Output of a DFT surrogate for real and hypothetical materials (not first-principles results)

When the (0001) surface of trigonal K3AgMo2O8 (No. 164) is calculated with ML-r2SCAN, the surface energy γ is 0.30 J m⁻². When the (013) surface of orthorhombic RbZrO2F (No. 62) is calculated with ML-r2SCAN+rVV10, the valence band maximum below the vacuum level is 5.23 eV. We ran ML-DD-r2SCANH with spin-orbit coupling on K2PbZn2Se4 (C2/m) and found that its predicted energy gap is 2.25 eV. When monoclinic BaSrAl2Co2O8 (No. 11) is calculated with ML-r2SCAN, the ε(0) is 13.0. We ran ML-r2SCAN+rVV10 on hexagonal WOS (No. 187) and found that its average linear thermal expansion coefficient at 300 K is 6.2 ×10⁻⁶ K⁻¹. When La and Y on each other's sites in La7YO12 (I212121) (charge: 0) is calculated with ML-r2SCAN, the close anti-site pair energy is -0.17 eV. We ran ML-r2SCAN on the Ta_Zr + Zr_Ta antisite pair in tetragonal ZrTaC2 (No. 123) (charge: 0) and found that its close anti-site pair energy is -0.11 eV. We ran ML-r2SCAN on SeZrSb (P4/m) and found that its G-modulus is 43.7 GPa.